Machine-learning estimates, not calculations

wurtzite AlN, Nb occupying one Al site adjacent to one N atom in an interstitial position / estimated HSE06 / energy released by the reaction Nb_Al(+1) + N_i(-1) → Nb_Al–N_i(0): 1.93 eV
α-Al2O3, nearest-neighbor pair of Zn on the Al site and Be replacing an Al atom / surrogate HSE06 / pair binding energy at total charge -2: -0.41 eV
diamond cubic Si (Fd-3m), Sb_Si-Na_i pair / surrogate HSE06 / binding energy (positive if they attract) (between neutral defects): -0.05 eV
hexagonal BN, Mn at an interstitial site in the first coordination shell of the Mn_i defect / surrogate HSE06 / binding energy, neutral complex from neutral partners: 1.53 eV